| Crystal | Space group | Method | Electron effective mass [m0] |
|---|---|---|---|
| Sr2MnZrSe5 | Fm-3m | ML-r2SCAN+rVV10 | 0.4 |
| tetragonal Cu2O2SeTeY2 | P4mm | ML-DFT (r2SCAN) | 0.4 |
| HfPtSn | F-43m | ML-DFT (r2SCAN) | 0.7 |
| monoclinic AgLaTe2 | P2/m | ML-r2SCAN+rVV10 | 0.5 |
| monoclinic Br2Cl4O3SSe2 | P21/c | ML-r2SCAN+rVV10 | 4 |
| orthorhombic AlNaP2Si6 | Fdd2 | ML-DFT (r2SCAN) | 0.4 |
| monoclinic Cl6NaNp | C2/m | ML-r2SCAN+rVV10 | 10 |
| triclinic AgBr10Fr2ReY | P1 | ML-r2SCAN+rVV10 | 7 |
| CaYAgSe2S | Cmcm | ML-DFT (r2SCAN) | 0.8 |
| monoclinic BEu2IN2 | P21/m | ML-DFT (r2SCAN) | 0.6 |
| trigonal HoNaTe2 | P-3m1 | ML-r2SCAN+rVV10 | 0.4 |
| AlS | R3m | ML-r2SCAN+rVV10 | 0.6 |